These calculated values have been blurred a little, so none is exact

approximate HSE06 predicts that silicon replacing a gallium atom next to a missing arsenic atom in cubic GaAs (remark: Si_Ga–v_As(-1) can rearrange into a lower defect; Si_Ga–v_As(-2) can rearrange into a lower defect; Si_Ga–v_As can rearrange into a lower defect; at or just beyond a band edge in HSE06) has a -1/-2 level below the conduction band minimum of -0.18 eV.
approximate HSE06 gives C on the O sublattice immediately neighbouring La substituting for Hf in m-HfO2 a ε(-2/-3) measured down from the conduction band edge of 2.01 eV.
approximate HSE06 predicts that the Ca_Ga-In_Ga complex in monoclinic Ga2O3 has a transition level below conduction band (0/-1) of 3.52 eV.